At the ML-r2SCAN+rVV10 level, MgMn$_{2}$O$_{12}$Si$_{4}$ in P$\bar{1}$ shows a compression modulus of 96 GPa. According to ML-r2SCAN, quasi-harmonic to first order, Mo$_{2}$O$_{5}$Si in R32 has a mean linear thermal expansion coefficient at room temperature from r2SCAN of 3.2 ppm/K.